Estimated by a model fitted to DFT

## cubic HfIr$_{3}$(111) on a hexagonal MoN(11$\bar{2}$0) substrate
estimated r²SCAN+rVV10 results
work of separation W$_{sep}$: 4.5 J m-2

## F-43m GaAs(110) on F-43m DyNiSb(110)
estimated r²SCAN+rVV10 results
work of separation W$_{sep}$: 1.3 J m-2

## tetragonal TiAl(101) on a cubic ScPdSb(110) substrate
estimated r²SCAN+rVV10 results
remark: this method failed a lab check: work of separation
work of separation W$_{sep}$: 2.5 J m-2

## cubic Li₂Te(111) grown on cubic Rb₂PtCl₆(111)
estimated r²SCAN+rVV10 results
work of separation W$_{sep}$: 0.4 J m-2

## P42/mnm ZnF2(110) on F-43m BeS(110)
estimated r²SCAN+rVV10 results
work of separation W$_{sep}$: 1.1 J m-2

## cubic ThRh$_{3}$(111) on a cubic Si(111) substrate
estimated r²SCAN+rVV10 results
remark: this method failed a lab check: work of separation
work of separation W$_{sep}$: 3.6 J m-2

## orthorhombic V$_{3}$B$_{4}$(110) on a tetragonal Mo$_{3}$B$_{2}$(110) substrate
estimated r²SCAN+rVV10 results
work of separation W$_{sep}$: 5.5 J m-2

## tetragonal ZrSiO$_{4}$(110) on a tetragonal MgTa$_{2}$O$_{6}$(100) substrate
estimated r²SCAN+rVV10 results
work of separation W$_{sep}$: 2.4 J m-2

## monoclinic TaAs$_{2}$(20$\bar{1}$) on a monoclinic AlNbO$_{4}$(001) substrate
estimated r²SCAN+rVV10 results
remark: this method failed a lab check: work of separation
work of separation W$_{sep}$: 0.3 J m-2

## cubic Sc$_{3}$InN(110) on an orthorhombic AlInN$_{2}$(010) [wurtzite (10-10)] substrate
estimated r²SCAN+rVV10 results
remark: this method failed a lab check: work of separation
work of separation W$_{sep}$: 2.6 J m-2

## orthorhombic ScGe$_{2}$(021) on a cubic CuBr(110) substrate
estimated r²SCAN+rVV10 results
remark: this method failed a lab check: work of separation
work of separation W$_{sep}$: 1.2 J m-2

## orthorhombic V$_{2}$C(010) on a trigonal Mg$_{4}$Ta$_{2}$O$_{9}$(0001) substrate
estimated r²SCAN+rVV10 results
remark: this method failed a lab check: work of separation
work of separation W$_{sep}$: 1.5 J m-2

## hexagonal ThNi$_{2}$(10$\bar{1}$0) on a monoclinic Ta$_{2}$O$_{5}$(110) substrate
estimated r²SCAN+rVV10 results
remark: this method failed a lab check: work of separation
work of separation W$_{sep}$: 2.1 J m-2

## P4mm BaTiO3(100) on Fddd RuAl2(111)
estimated r²SCAN+rVV10 results
work of separation W$_{sep}$: 2 J m-2

## cubic Ca(110) on a tetragonal ZnSiAs$_{2}$(101) substrate
estimated r²SCAN+rVV10 results
remark: this method failed a lab check: work of separation
work of separation W$_{sep}$: 1.9 J m-2

## TiAl(101)/AlPO$_{4}$(10$\bar{1}$2) interface
estimated r²SCAN+rVV10 results
remark: this method failed a lab check: a work of adhesion's change between two substrates
work of separation W$_{sep}$: 1.2 J m-2